Estimates for ideal, clean interfaces

- tetragonal CrO2(110) on trigonal Mg3Sb2(10-11): surrogate r2SCAN+rVV10 (remark: this method failed a lab check: work of separation) work per unit area to separate the interface into two free surfaces 1.24 J m⁻²
- hexagonal Tm(10-10) on monoclinic ScTaO4(110): surrogate r2SCAN+rVV10 (remark: this method failed a lab check: work of separation) work per unit area to separate the interface into two free surfaces 1.97 J m⁻²
- Fe(110) on PdCoO2(01−11) (delafossite structure): surrogate r2SCAN+rVV10 (remark: this method has passed no lab check, and failed one on pairs that react) reversible work per unit area to separate the interface into two free surfaces 3.17 J m⁻²
- hexagonal Cd(10-10) on orthorhombic Cs2S(100): surrogate r2SCAN+rVV10 (remark: this method failed a lab check: work of separation) work per unit area to separate the interface into two free surfaces 0.42 J m⁻²
- cubic Cu(110) on orthorhombic HfSi2(021): surrogate r2SCAN+rVV10 work per unit area to separate the interface into two free surfaces 3.01 J m⁻²
- cubic Rh(110) on hexagonal Ti3Al(0001): surrogate r2SCAN+rVV10 work per unit area to separate the interface into two free surfaces 5.74 J m⁻²
- hexagonal YB2(10-10) on cubic PrCd(110): surrogate r2SCAN+rVV10 work per unit area to separate the interface into two free surfaces 3.11 J m⁻²
- I4/mcm Cr5B3(001) on P213 PtAl(100): surrogate r2SCAN+rVV10 work per unit area to separate the interface into two free surfaces 4.19 J m⁻²